Learned estimates of DFT results (not first-principles results)

When Tl2CaO2 in P-3m1 is calculated with ML-DFT-r2SCAN, the valence-band hole effective mass is 0.78 m_0.